Q: What does ML-RPBE give for the (0001) surface of Pd4Pt11Hg2Bi12Ge2 [R-3m]?
A: The RPBE adsorption energy of OOH is 4.0 eV.

Task: estimate the ML-r2SCAN meta-GGA result for Ta$_{8}$VGa$_{2}$ [C2/m, No. 12].
Answer: E$_{form}$ -0.1 eV/atom

Task: estimate the ML-r2SCAN+rVV10 with HSE06 band edges result for a Te-on-Cd antisite in Cd$_{3}$TeS$_{2}$ [Fdd2, No. 43] (remark: further charges may be stable).
Answer: (0/−1) thermodynamic transition level above the valence band edge 1.5 eV

Q: What does ML-r2SCAN meta-GGA give for Sc12Mn3Cu8Ir [P-3m1]?
A: The bulk elastic modulus is 89 GPa.

Task: estimate the ML-HSE06 hybrid DFT result for Pr$_{2}$Nd$_{3}$Ag$_{5}$Te$_{10}$ [C2, No. 5].
Answer: optical dielectric constant 10

Task: estimate the ML-HSE06 hybrid DFT result for HoSeBr [Pmmn, No. 59].
Answer: optical dielectric constant 4.6

Q: What does ML-r2SCAN meta-GGA give for the (11$\bar{2}$0) facet of ZnAl$_{4}$P$_{4}$S [P3m1, No. 156]?
A: The ionization potential (IP) is 5.9 eV.

Q: What does ML-DD-RSH-CAM give for As-site Ga in MgAs$_{2}$ [I4$_{1}$22, No. 98] (remark: further charges may be stable)?
A: The (+1/0) thermodynamic transition level above the valence band edge is 0.6 eV.

Task: estimate the ML-r2SCAN meta-GGA result for Ta3SiN [Cmcm].
Answer: Drude plasma frequency 4.2 eV

Q: What does ML-r2SCAN+rVV10 give for a film of CoAl(110) on Ti-terminated Ti$_{5}$Si$_{3}$(10$\bar{1}$1) (Mn5Si3 type) (remark: this method failed a lab check)?
A: The work of separation is 3.5 J/m².

Task: estimate the ML-r2SCAN+rVV10 result for an In(001) contact to single-layer PtTe$_{2}$.
Answer: W$_{ad}$ (unrelaxed) 0.5 J/m²

Task: estimate the ML-r2SCAN meta-GGA result for the (110) facet of Hf$_{2}$NiAl [Fm$\bar{3}$m, No. 225].
Answer: surface formation energy 1.7 J/m²

Q: What does ML-r2SCAN meta-GGA give for YAu$_{3}$ [Pnma, No. 62]?
A: The bulk elastic modulus is 114 GPa.

Task: estimate the ML-r2SCAN+U result for NiNb2O6 [P42/mnm].
Answer: conduction-band effective mass 2.2 m_e

Task: estimate the ML-r2SCAN meta-GGA result for ZnMnF$_{6}$ [R$\bar{3}$, No. 148] (remark: without LO-TO splitting).
Answer: highest-frequency Γ mode without LO–TO splitting 647 cm-1

Q: What does ML-r2SCAN meta-GGA give for Cs$_{2}$SiC$_{2}$N$_{10}$O$_{6}$ [C2/c, No. 15]?
A: The estimated band gap is 3.5 eV.

Task: estimate the ML-r2SCAN meta-GGA result for the (010) facet of Zn$_{2}$TiGeN$_{4}$ [Pmn2$_{1}$, No. 31].
Answer: ionization potential (IP) 5.7 eV

Q: What does ML-DD-RSH-CAM give for Mn on Li's site in LiMnO2 [I41/a] (remark: further charges may be stable)?
A: The (0/−1) thermodynamic transition level above the valence band edge is 4.3 eV.

Q: What does ML-r2SCAN meta-GGA give for the (112) facet of thorium orthogermanate [I4$_{1}$/amd, No. 141]?
A: The ionization potential (IP) is 6.8 eV.

Q: What does ML-r2SCAN meta-GGA give for Th4Zr6Be2Zn3O10 [P4/mbm]?
A: The estimated band gap is 0.0 eV.

Q: What does ML-r2SCAN with HSE06's shift give for amorphous Ga49Mg37Zr14 oxynitride with 46% N (remark: a learned potential made the glass; this method failed a lab check)?
A: The estimated band gap energy by the Tauc method is 3.1 eV.

Task: estimate the ML-DD-RSH-CAM result for Zr on Sc's site in YScO3 [Ibca] (remark: further charges may be stable).
Answer: (0/−1) thermodynamic transition level above the valence band edge 6.2 eV

Task: estimate the ML-r2SCAN+rVV10 result for a-Pb$_{0.59}$W$_{0.29}$Lu$_{0.12}$O$_{x}$ (remark: a learned potential made the glass).
Answer: Young modulus 34 GPa

Task: estimate the ML-r2SCAN+rVV10 result for NaLiGePbBr$_{6}$ [P2$_{1}$/c, No. 14].
Answer: E$_{form}$ -1.2 eV/atom